Q: What does ML-r2SCAN give for TiGe$_{3}$Mo$_{3}$Ir [P4$_{2}$/m, no. 84]?
A: The E$_{f}$ is -0.25 eV per atom.